Surrogate-model predictions for materials that may not exist (not first-principles results)

We ran ML-r2SCAN on amorphous S50Hf44Ba6 oxynitride with 28% N (remark: a learned potential made the glass) and found that its total dielectric constant (electronic + ionic) is 12.3. When amorphous Li31Al28P26Si15 oxide is calculated with ML-r2SCAN (remark: a learned potential made the glass), the total dielectric constant (electronic + ionic) is 5.84. When SiKBaON glass (25.4 at.% Si, 11.2 at.% K, 6.4 at.% Ba, 45.6 at.% O and 11.4 at.% N) is calculated with ML-r2SCAN (remark: a learned potential made the glass), the total dielectric constant (electronic + ionic) is 8.2. We ran ML-r2SCAN on Te-S-Ge-As glass (26 at.% S, 25 at.% Ge and 4 at.% As, balance Te) (remark: a learned potential made the glass) and found that its total dielectric constant (electronic + ionic) is 16.1. We ran ML-r2SCAN on amorphous Ta83Nb17 oxide (remark: a learned potential made the glass) and found that its total dielectric constant (electronic + ionic) is 20.2. We ran ML-r2SCAN on hafnium titanium aluminum oxide glass (Hf0.79Ti0.12Al0.09O1.955) (remark: a learned potential made the glass) and found that its total dielectric constant (electronic + ionic) is 19.2. When amorphous Ta62Al21Mo17 oxynitride with 36% N is calculated with ML-r2SCAN (remark: a learned potential made the glass), the total dielectric constant (electronic + ionic) is 20.4. We ran ML-r2SCAN on Se-Te-Ge glass (32 at.% Te and 13 at.% Ge, balance Se) (remark: a learned potential made the glass) and found that its total dielectric constant (electronic + ionic) is 15.3. When SiAlZrON glass (23.9 at.% Si, 9.2 at.% Al, 6.8 at.% Zr, 30.1 at.% O and 30.1 at.% N) is calculated with ML-r2SCAN (remark: a learned potential made the glass), the total dielectric constant (electronic + ionic) is 10.1. We ran ML-r2SCAN on tantalum lanthanum bismuth oxide glass (La/(Ta+La+Bi) = 0.35, Bi/(Ta+La+Bi) = 0.11) (remark: a learned potential made the glass) and found that its total dielectric constant (electronic + ionic) is 21.5. When WScBiON glass (22.5 at.% W, 4.7 at.% Sc, 2.4 at.% Bi, 54.9 at.% O and 15.5 at.% N) is calculated with ML-r2SCAN (remark: a learned potential made the glass), the total dielectric constant (electronic + ionic) is 15.1. We ran ML-r2SCAN on amorphous Nb58Mo29Si13 oxynitride with 6% N (remark: a learned potential made the glass) and found that its total dielectric constant (electronic + ionic) is 17.2. We ran ML-r2SCAN on amorphous Se55Zr30Ba10In5 oxide (remark: a learned potential made the glass) and found that its total dielectric constant (electronic + ionic) is 11.8. We ran ML-r2SCAN on amorphous Nb73Hf24Co3 oxynitride with 36% N (remark: a learned potential made the glass) and found that its total dielectric constant (electronic + ionic) is 28.0. When amorphous Al51Y17Mg17Hf15 oxide is calculated with ML-r2SCAN (remark: a learned potential made the glass), the total dielectric constant (electronic + ionic) is 12.3. When Se-Si-Ge glass (14 at.% Si and 3 at.% Ge, balance Se) is calculated with ML-r2SCAN (remark: a learned potential made the glass), the total dielectric constant (electronic + ionic) is 6.94. When bismuth lead calcium oxide glass (Pb/(Bi+Pb+Ca) = 0.23, Ca/(Bi+Pb+Ca) = 0.22) is calculated with ML-r2SCAN (remark: a learned potential made the glass), the total dielectric constant (electronic + ionic) is 19.3. We ran ML-r2SCAN on amorphous Hf43Si33Al24 oxide (remark: a learned potential made the glass) and found that its total dielectric constant (electronic + ionic) is 10.2. When aluminum magnesium oxide glass (Al0.82Mg0.18O1.41) is calculated with ML-r2SCAN (remark: a learned potential made the glass), the total dielectric constant (electronic + ionic) is 8.6. When aluminum titanium scandium silicon oxide glass (Ti/(Al+Ti+Sc+Si) = 0.12, Sc/(Al+Ti+Sc+Si) = 0.11, Si/(Al+Ti+Sc+Si) = 0.06) is calculated with ML-r2SCAN (remark: a learned potential made the glass), the total dielectric constant (electronic + ionic) is 10.8. When ITZO glass (Zn:In:Sn = 42:37:21) is calculated with ML-r2SCAN (remark: a learned potential made the glass), the total dielectric constant (electronic + ionic) is 15.1. We ran ML-r2SCAN on amorphous Al47Sr24Cu16Ge13 oxide (remark: a learned potential made the glass) and found that its total dielectric constant (electronic + ionic) is 9.8. When amorphous Ga39Sn33In28 oxide is calculated with ML-r2SCAN (remark: a learned potential made the glass), the total dielectric constant (electronic + ionic) is 14.1. We ran ML-r2SCAN on SiZrBON glass (15.9 at.% Si, 13.3 at.% Zr, 8.7 at.% B, 43.5 at.% O and 18.6 at.% N) (remark: a learned potential made the glass) and found that its total dielectric constant (electronic + ionic) is 10.8.